# Learned estimates of DFT results for real and hypothetical materials

When NbTiO₄ (space group I4₁md) is calculated with ML-r2SCAN+U, the bulk modulus is 224 GPa.
When CdTe/Mg₀.₈₇₅Cd₀.₁₂₅Te on a (001) Zn₀.₁₂₅Cd₀.₈₇₅Te substrate is calculated with ML-HSE06 with spin–orbit coupling (remark: this method failed a lab check), the electron barrier from the first layer into the second is 0.84 eV.
When Al₃MnLi₃O₇ (space group P2₁) is calculated with ML-r2SCAN+U, the shear modulus is 52 GPa.
When Al₇Ga₁₂Zn (space group R3̄) is calculated with ML-r²SCAN, the energy of formation is 0.12 eV/atom.
We ran ML-r2SCAN+rVV10 on Ni₂V₆MgH₁₂O₂₄ (space group Ama2) and found that its energy of formation is -1.83 eV/atom.
When the orthorhombic Cu₂SnTe₃ (010)/cubic BP (110) interface is calculated with ML-r2SCAN+rVV10 (remark: this method failed a lab check), the work of separation is 0.92 J/m².
When glassy Si₀.₄₃Ta₀.₃₈Al₀.₁₅Ti₀.₀₄O₁.₄₆N₀.₄₄ is calculated with ML-HSE06 (remark: a learned potential made the glass), the estimated gap with tail states is 3.52 eV.
When a V₃Ge/ZnTe (001) stack is calculated with ML-r²SCAN, the interface energy is 1.22 J/m².
We ran ML-HSE06 on WYBa₂O₆ (space group C2/m) and found that its estimated band gap is 0.98 eV.
When Bi₈Fe₃Hf₆La₃N₄ (space group Cmcm) is calculated with ML-PBEsol, the shear modulus is 39.9 GPa.
When an Al (111) coating on YAlO₃ (010) is calculated with ML-r2SCAN+rVV10 with HSE06 band edges, the electron barrier is 3.21 eV.
When Cu₃AgLa₄ (space group Pm) is calculated with ML-r²SCAN, the bulk modulus is 51.3 GPa.
When CuSrSbO₆ (space group P312) (at 300 K) is calculated with ML-r²SCAN, the isotopically pure lattice thermal conductivity is 8.6 W/(m K).
We ran ML-r2SCAN and r2SCAN+rVV10 on C₆H₅N₃O₂ (space group P2₁2₁2₁) and found that its static permittivity is 4.08.
When the tetragonal LaOBr (001)/monoclinic Ga₄GeO₈ (001) interface is calculated with ML-r2SCAN+rVV10 with HSE06 band edges, the valence offset (film less substrate) is 1.18 eV.
When glassy Ag₈Sb₃₆Te₃₉S₁₇ (at.%) is calculated with ML-r²SCAN (remark: a learned potential made the glass), the static dielectric constant is 38.4.
When Be₄Hf₆B₆Sb₉C₅ (space group P2/m) is calculated with ML-r²SCAN, the plasma frequency is 3.40 eV.
We ran ML-r2SCAN+rVV10 with HSE06 band edges on trigonal CaZn₂As₂ (101̄1) covered by fcc Pd (110) (remark: this method failed a lab check) and found that its electron barrier is 0.92 eV.
When the (001) face of Ac₂SiS (space group P4̄m2) is calculated with ML-r2SCAN+rVV10, the surface energy is 0.69 J/m2.
When a pair of Al_Ga and Ga_Al antisite defects in Ga₄Tl₃AlCs₁₈Sb₁₄ (space group I4̄2d) (charge: 0) is calculated with ML-r2SCAN+rVV10, the energy to exchange two nearby atoms is -0.07 eV.
When Sc3In3Ni3Hg2Au4 (space group Cmmm) is calculated with ML-r²SCAN, the shear modulus is 30.2 GPa.
When In₀.₄₃₇₅Ga₀.₅₆₂₅As₀.₆₂₅P₀.₃₇₅/Ga₀.₄₃₇₅In₀.₅₆₂₅P on a (110) GaAs substrate is calculated with ML-HSE06 with spin–orbit coupling (remark: this method failed a lab check), the electron barrier from the first layer into the second is 0.22 eV.
We ran ML-HSE06 on In6MoO12 (space group R-3) (remark: without LO-TO splitting) and found that its top optical phonon is 822 cm-1.
When the interface between crystalline Ir₃Sc and amorphous Al₂O₃, with 2 interfacial O atoms per nm² is calculated with ML-r²SCAN (remark: a learned potential made the glass), the unrelaxed work of separation is 3.05 J/m².
When delafossite AgTmO₂ is calculated with ML-r²SCAN, the mean lattice thermal conductivity with one isotope of each element at 300 K by the Boltzmann equation in r2SCAN is 14.8 W/(m K).
When the a-SiO₂/a-HfO₂ interface with VO_x interlayer (V dose 10.9×10¹⁴ cm⁻²) is calculated with ML-r²SCAN (remark: a learned potential made the glass; this method failed a lab check; the HfO2 is largely crystalline), the threshold shift is -0.233 V.
We ran ML-HSE06 on VO₅P (space group Cc) and found that its estimated band gap is 3.27 eV.
We ran ML-r²SCAN on La8Mn2Zn6Co7Ir13 (space group P3m1) and found that its energy of formation is -0.47 eV/atom.
We ran ML-r²SCAN on the (110) face of AuAc₄NaO₈ (space group Cmmm) and found that its surface energy is 0.85 J/m2.
When MgAl4SiP6 (space group Amm2) is calculated with ML-r²SCAN, the mean electron mass is 0.40 m_e.
We ran ML-r2SCAN+rVV10 on a Fe (110) coating on YAlO₃ (100) (remark: this method failed a lab check) and found that its work of separation is 1.74 J/m².
When the cubic Xe (100)/tetragonal TmOI (001) interface is calculated with ML-r2SCAN+rVV10 with HSE06 band edges (remark: 4f levels left out), the valence offset (film less substrate) is -1.56 eV.